Machine-learning estimates, not calculations

At the surrogate HSE06 level, Fe on In's site next to Sn on In's site in zinc-blende InP shows a binding energy in the neutral charge state of 0.94 eV.